* YTaO4 [P3121], Mg on Y's site: ML-HSE06 (remark: further charges may be stable) transition level above valence band (0/-1) 0.91 eV
* BiAl2S4 [P4/nnc], F on S's site: ML-r2SCAN with HSE06 band edges (remark: further charges may be stable) transition level above valence band (0/-1) 2.63 eV
* yttrium selenite (Y₂(SeO₃)₃) [P-1], nickel at the selenium position (Ni_{Se}): ML-r2SCAN with HSE06 band edges (remark: further charges may be stable) transition level above valence band (0/-1) 2.08 eV
* RbAlSiO4 [Pna21], Mg on Al's site: ML-HSE06 (remark: further charges may be stable) transition level above valence band (0/-1) 1.13 eV
* strontium nitride fluoride (Sr₂NF) [Fd-3m], oxygen at the fluorine position (O_{F}): ML-HSE06 (remark: further charges may be stable) transition level above valence band (0/-1) 0.63 eV
* NaDy(SO₄)₂·H₂O [P3₁21], native oxygen interstitial (Oᵢ): ML-r2SCAN with HSE06 band edges (remark: further charges may be stable; 4f levels left out) transition level above valence band (0/-1) 3.23 eV
* CaAs2O6 [P-31m], N on O's site: ML-HSE06 (remark: further charges may be stable) transition level above valence band (0/-1) 3.14 eV
* lithium gallium telluride (LiGaTe₂) [I-42d], ruthenium at the lithium position (Ru_{Li}): ML-r2SCAN+rVV10 with HSE06 band edges (remark: further charges may be stable) transition level above valence band (0/-1) 1.78 eV
* phosphorus (P) [Cmce], silicon substitutional (Si_{P}): ML-r2SCAN+rVV10 with HSE06 band edges (remark: further charges may be stable) transition level above valence band (0/-1) 0.03 eV
* cesium zinc phosphate (CsZnPO₄) [Pnma], strontium at the cesium position (Sr_{Cs}): ML-r2SCAN with HSE06 band edges (remark: further charges may be stable) transition level above valence band (0/-1) 5.28 eV
* CuGa₂Be₄ZrSe₈ [P-1], gallium-on-selenium antisite defect (Ga_{Se}): ML-HSE06 (remark: further charges may be stable) transition level above valence band (0/-1) 0.90 eV
* ZnCN2 [R-3m], Y on Zn's site: ML-HSE06 (remark: further charges may be stable) transition level above valence band (0/-1) 3.18 eV